Estimated by a model fitted to DFT

Formula & System & Functional & Remark & Result \\
\hline
ferroelectric orthorhombic HfO2 & one Ag atom in place of a host Hf atom and the N_O substitutional defect on neighbouring sites & surrogate HSE06 & - & equilibrium binding energy at the host's own trapped hole's level 2.15 eV \\
alpha-quartz SiO2 & Li on Si's site next to Zr on Si's site & ML-estimated HSE06 & - & energy released by the reaction Li_Si(-3) + Zr_Si(0) → Li_Si–Zr_Si(-3) 0.42 eV \\
θ-Al2O3 & substitutional Ta on the Al site paired with one Ga atom in place of a host Al atom at nearest-neighbour distance & estimated HSE06 & - & binding energy (positive if they attract) (Ga_Al(0) + Ta_Al(-1) → Ga_Al–Ta_Al(-1)) 0.26 eV \\
silicon & extra Cr atom between lattice sites immediately neighbouring interstitial Na & surrogate HSE06 & - & neutral complex dissociation energy 0.3 eV \\
4H-SiC & Ge on C's site next to Pd on C's site & ML-estimated HSE06 & shallow levels aren't counted & (-1/-2) level measured from the valence band maximum 2.86 eV \\
cubic diamond (C) & complex of Nb at a C site and a Cu_i interstitial & ML-predicted HSE06 & - & complex binding energy for total charge +2 -0.35 eV \\
GaN & interstitially diffusing Sc in the +3 charge state, wurtzite & ML-predicted r2SCAN & - & migration barrier 1.69 eV \\
tetragonal SrTiO3 & nearest-neighbour pair of the Lu_Sr substitutional defect and substitutional Ti on the O site & ML-predicted HSE06 & - & binding energy evaluated at mid-gap 0.13 eV \\